Machine-learning estimates, not calculations

ML-estimated r2SCAN+rVV10 gives Fd-3m La2Hf2O7(110) on Pnma CaTiO3(100) an ideal work of separation of 1.03 J m⁻². ML-estimated r2SCAN+rVV10 predicts that rhombohedral LaSb<sub>5</sub>O<sub>12</sub>(10-14) covered by cubic Lu<sub>2</sub>Ti<sub>2</sub>O<sub>7</sub>(110) has an ideal work of separation of 1.12 J m⁻². ML-estimated r2SCAN+rVV10 predicts that Pnma TiB(101) on P63/mmc Nd(0001) has an ideal work of separation of 2.94 J m⁻². ML-estimated r2SCAN+rVV10 predicts that monoclinic Pt<sub>3</sub>Si(11-1) covered by hexagonal Hf(0001) has an ideal work of separation of 5.39 J m⁻². ML-estimated r2SCAN+rVV10 predicts that cubic SrTl(110) covered by hexagonal MoC(10-10) has an ideal work of separation of 2.47 J m⁻². ML-estimated r2SCAN+rVV10 gives rock-salt InTe(100) covered by trigonal Ti<sub>3</sub>O(10-10) an ideal work of separation of 2.09 J m⁻². ML-estimated r2SCAN+rVV10 predicts that Cmcm Pd3S(001) on Pm-3m SmRh(110) has an ideal work of separation of 2.86 J m⁻². ML-estimated r2SCAN+rVV10 predicts that cubic RhSi(100) covered by rock-salt PaAs(100) has an ideal work of separation of 2.35 J m⁻². ML-estimated r2SCAN+rVV10 gives rhombohedral B(01-12) covered by HfO<sub>2</sub>(010) (Pbca) an ideal work of separation of 3.64 J m⁻². ML-estimated r2SCAN+rVV10 predicts that orthorhombic SrCaGe(100) covered by cubic HfRu(110) (remark: this method failed a lab check: work of separation) has an ideal work of separation of 1.59 J m⁻². ML-estimated r2SCAN+rVV10 gives rhombohedral RbHoS<sub>2</sub>(0001) covered by α-V<sub>2</sub>C(010) (remark: this method failed a lab check: work of separation) an ideal work of separation of 0.35 J m⁻². ML-estimated r2SCAN+rVV10 gives cubic GaSb(110) covered by cubic YZn(110) (remark: this method failed a lab check: work of separation) an ideal work of separation of 1.89 J m⁻². ML-estimated r2SCAN+rVV10 gives R-3m AgScO2(0001) on I41/a SrWO4(001) an ideal work of separation of 0.67 J m⁻². ML-estimated r2SCAN+rVV10 predicts that P63/mmc Ti(10-11) on P4mm BaTiO3(100) (remark: this method failed a lab check: work of separation) has an ideal work of separation of 3.49 J m⁻². ML-estimated r2SCAN+rVV10 gives tetragonal BaS<sub>3</sub>(001) covered by cubic OsSi(110) an ideal work of separation of 1.7 J m⁻². ML-estimated r2SCAN+rVV10 predicts that cubic TiIr<sub>3</sub>(100) covered by hexagonal WC(11-20) has an ideal work of separation of 5.16 J m⁻². ML-estimated r2SCAN+rVV10 predicts that orthorhombic LaInO<sub>3</sub>(110) covered by fcc Ag(111) (remark: this method failed a lab check: work of separation) has an ideal work of separation of 0.86 J m⁻². ML-estimated r2SCAN+rVV10 gives rhombohedral Ga<sub>7</sub>Te<sub>10</sub>(01-12) covered by rock-salt KI(110) an ideal work of separation of 0.33 J m⁻². ML-estimated r2SCAN+rVV10 gives hexagonal TlInS<sub>2</sub>(0001) covered by TaN(11-20) (P-6m2) (remark: this method failed a lab check: work of separation) an ideal work of separation of 0.97 J m⁻². ML-estimated r2SCAN+rVV10 gives Os(0001) on an OsB<sub>2</sub>(110) (ruthenium diboride structure) substrate (remark: this method has passed no lab check, and failed one on pairs that react) an ideal work of separation of 4.63 J m⁻². ML-estimated r2SCAN+rVV10 gives cubic TiIr<sub>3</sub>(100) covered by cubic YH<sub>2</sub>(111) an ideal work of separation of 3.33 J m⁻². ML-estimated r2SCAN+rVV10 gives monoclinic AlNbO<sub>4</sub>(110) covered by tetragonal CsAuCl<sub>3</sub>(112) an ideal work of separation of 0.48 J m⁻². ML-estimated r2SCAN+rVV10 predicts that orthorhombic SiSe<sub>2</sub>(110) covered by cubic ScPt<sub>3</sub>(110) (remark: this method failed a lab check: work of separation) has an ideal work of separation of 1.35 J m⁻². ML-estimated r2SCAN+rVV10 gives orthorhombic InS(010) covered by cubic LaH<sub>2</sub>(110) (remark: this method failed a lab check: work of separation) an ideal work of separation of 2.21 J m⁻². ML-estimated r2SCAN+rVV10 gives cubic YZn(111) covered by tetragonal NbPd<sub>3</sub>(101) an ideal work of separation of 3.69 J m⁻². ML-estimated r2SCAN+rVV10 predicts that tetragonal GeO<sub>2</sub>(110) covered by α-Pt<sub>2</sub>Si(112) (remark: this method failed a lab check: work of separation) has an ideal work of separation of 0.88 J m⁻². ML-estimated r2SCAN+rVV10 gives rhombohedral Al<sub>2</sub>O<sub>3</sub>(01-12) covered by TaN(11-20) (P-6m2) (remark: this method failed a lab check: work of separation) an ideal work of separation of 1.8 J m⁻². ML-estimated r2SCAN+rVV10 predicts that tetragonal ZnCN<sub>2</sub>(110) covered by orthorhombic Nb<sub>2</sub>B<sub>3</sub>(010) (remark: this method failed a lab check: work of separation) has an ideal work of separation of 1.77 J m⁻². ML-estimated r2SCAN+rVV10 gives α-BiNbO<sub>4</sub>(010) covered by orthorhombic PtGe<sub>2</sub>(010) (remark: this method failed a lab check: work of separation) an ideal work of separation of 0.83 J m⁻². ML-estimated r2SCAN+rVV10 predicts that P-AuBr(001) covered by cubic YZn(110) (remark: this method failed a lab check: work of separation) has an ideal work of separation of 2.16 J m⁻². ML-estimated r2SCAN+rVV10 predicts that cubic NaCl(110) covered by cubic Mo<sub>3</sub>Si(110) (remark: this method failed a lab check: work of separation) has an ideal work of separation of 1.01 J m⁻². ML-estimated r2SCAN+rVV10 predicts that hexagonal Sr(0001) covered by tetragonal Nb<sub>3</sub>Si<sub>2</sub>(111) has an ideal work of separation of 1.89 J m⁻².